Estimates, from a fitted model

For each compound: ML-estimated bandgap [electronvolts]; ML-estimated enthalpy of formation ΔH_f [eV/atom]
Sr2MgP2: 1.89 -1.2
P3₂21 BaCu₁.₉₈Ag₀.₀₂SiSe₄: 2.61 -0.9
AlAs₀.₉P₀.₁: 2.15 -0.62
RbNbB₂S₆: 2.14 -0.9
La₃AsSe₅I₂: 1.89 -1.6
R3 Li2GeSeO6: 4.88 -1.7
GdSbS3: 1.47 -1.3
Tl₃Ni₂AsSe₁₁: 0.99 -0.23
I4₁/amd EuBiAs₂O₈: 3.16 -2.0
P312 RbCdAu₃C₆N₆: 3.79 0.23
GaCd2Te4Cu: 1.24 -0.41
Ag₂In₂SnS₆ (silver indium tin sulfide): 1.71 -0.53
R-3c FeSeO3: 2.55 -1.2
NbBiS₄ (niobium bismuth sulfide): 1.10 -0.69
Sr₂ZnS₅ (strontium zinc sulfide): 2.73 -1.5
LiBe0.1Zn0.9Sb: 1.02 -0.41
ZnIn2Te0.36Se3.64: 1.78 -0.69
Ba2La4MnO10Pd: 1.82 -3.1
LiLaSn0.04Ge0.96S4: 3.13 -1.5
Pb₀.₅₈Ag₀.₄₂Se (lead silver selenide): 0.33 -0.33
AgGeInS₄: 2.58 -0.54
Sr(GaSe₂)₂: 2.93 -1.2
Ni₄InFeO₇ (nickel indium iron oxide): 2.31 -1.5
GaV₄S₇.₉₅Fe₀.₀₅: 0.26 -1.1
KTa₀.₉₃Nb₀.₀₇O₃ (potassium tantalum niobium oxide): 3.45 -2.9
MnTl₂As₂Se₆: 1.23 -0.34
Zn₃N₁.₉₈O₀.₀₂: 1.29 -0.09
Pnma BiS₀.₃Se₀.₇I: 1.32 -0.37
ErSbW2O9: 3.38 -2.4
Ba₂Er₀.₀₆Y₀.₉₄TaO₆: 4.55 -3.5
ScAsO₄: 5.57 -2.6
Ba₆Ag₆SnS₁₆ (barium silver tin sulfide): 1.86 -1.1